None of the values below was calculated or measured; each is a machine-learned estimate of what the named method would yield. Some random noise has been added.

In ML-predicted HSE06, the complex binding energy (sum of the two neutral formation energies minus that of the neutral pair) associated with one Se atom in place of a host Si atom immediately neighbouring one Sb atom in place of a host Si atom in SiGe is 0.7 eV.
As for a defect pair in Ge (Fd-3m) with N on a host lattice site next to Ta at a site normally held by Ge (remark: all defects neutral), the defect-pair binding energy with ML-predicted HSE06 comes out at 2.6 eV.
Question: For an extra Mn atom between lattice sites and the Sr_Si substitutional defect side by side in silicon, what is the neutral-state binding energy in ML-predicted HSE06? Answer: about 2.4 eV.
If you need the neutral complex binding energy for a single Co interstitial immediately neighbouring a single Pd atom replacing Si in Si, ML-predicted HSE06 gives 1.4 eV.
Estimated pair binding energy (neutral charge states, negative if unbound) for the 1NN complex of N occupying one Si site with one Bi atom in place of a host Si atom in SiGe, ordered as zinc blende (the real alloy is random) (ML-predicted HSE06): 1.0 eV.
